Estimates from a network trained on simulations (not first-principles results):

P-4m2 InGaP2(100) [zincblende (110)] on Pm-3m ScF3(100)
functional: ML-r2SCAN+rVV10 with HSE06 band edges
valence offset (film less substrate): 5.75 eV

Ba3Nb2O8(0001) covered by ThNiSn(110)
functional: ML-r2SCAN+rVV10 with HSE06 band edges
valence offset (film less substrate): 4.83 eV

GaAs(111)B covered by cubic ZnS(110)
functional: ML-r2SCAN+rVV10 with HSE06 band edges
valence offset (film less substrate): -1.39 eV

AgCl(110) covered by cubic CdS(110)
functional: ML-r2SCAN+rVV10 with HSE06 band edges
valence offset (film less substrate): -0.01 eV

Ba2ZrO4(001) covered by HfO2(001) (Pbca)
functional: ML-r2SCAN+rVV10 with HSE06 band edges
valence offset (film less substrate): -1.01 eV

P63/mmc MoTe2(0001) on P-6m2 InSe(0001)
functional: ML-r2SCAN+rVV10 with HSE06 band edges
valence offset (film less substrate): 0.49 eV

NaCl(100) covered by RbLaS2(10-11), lattice match 2
functional: ML-r2SCAN+rVV10 with HSE06 band edges
valence offset (film less substrate): 2.17 eV

ScAl3N4(010) [wurtzite (11-20)] covered by Ba2HfS4(101)
functional: ML-r2SCAN+rVV10 with HSE06 band edges
valence offset (film less substrate): 0.69 eV

Aea2 Si2CN4(100) on P-31m Li2ZrF6(20-21)
functional: ML-r2SCAN+rVV10 with HSE06 band edges
valence offset (film less substrate): 4.25 eV

GaAs(110) covered by Si(110), lattice match 4
functional: ML-r2SCAN+rVV10 with HSE06 band edges
valence offset (film less substrate): -0.07 eV

c-BN(110) covered by CsGeI3(11-20)
functional: ML-r2SCAN+rVV10 with HSE06 band edges
valence offset (film less substrate): 2.52 eV

PtS2(0001) covered by PbSb2O6(10-11)
functional: ML-r2SCAN+rVV10 with HSE06 band edges
valence offset (film less substrate): -1.28 eV

F-43m AlSb(111)B on Ima2 Ca2Ga2O5(010)
functional: ML-r2SCAN+rVV10 with HSE06 band edges
valence offset (film less substrate): 2.79 eV

phase II Na2SO4(100) covered by hexagonal MoS2(0001)
functional: ML-r2SCAN+rVV10 with HSE06 band edges
valence offset (film less substrate): 1.12 eV

Ia-3 Sc2O3(100) on R-3m BaTiF6(10-10)
functional: ML-r2SCAN+rVV10 with HSE06 band edges
valence offset (film less substrate): 3.29 eV

Ca2V2O7(001) covered by KMgF3(100)
functional: ML-r2SCAN+rVV10 with HSE06 band edges
valence offset (film less substrate): -2.01 eV

BiOBr(001) covered by AlSb(110)
functional: ML-r2SCAN+rVV10 with HSE06 band edges
valence offset (film less substrate): 2.78 eV

CuInSe2(110) covered by tetragonal HfO2(100)
functional: ML-r2SCAN+rVV10 with HSE06 band edges
valence offset (film less substrate): -3.14 eV

Cs2SnCl6(100) covered by NaYS2(10-14)
functional: ML-r2SCAN+rVV10 with HSE06 band edges
valence offset (film less substrate): 1.97 eV

La2Zr2O7(110) covered by cubic C(110)
functional: ML-r2SCAN+rVV10 with HSE06 band edges
valence offset (film less substrate): 1.30 eV

cubic La2O3(110) covered by Cu2ZnSiS4(010)
functional: ML-r2SCAN+rVV10 with HSE06 band edges
valence offset (film less substrate): 0.97 eV

Pnma BaCu2Se2(001) on P21/c LaVO4(001)
functional: ML-r2SCAN+rVV10 with HSE06 band edges
valence offset (film less substrate): 3.84 eV

hexagonal MoS2(0001) covered by Cu2ZnSiTe4(001)
functional: ML-r2SCAN+rVV10 with HSE06 band edges
valence offset (film less substrate): 0.98 eV

R-3m LaCuO2(01-12) on I-42d CuInS2(110)
functional: ML-r2SCAN+rVV10 with HSE06 band edges
valence offset (film less substrate): -1.00 eV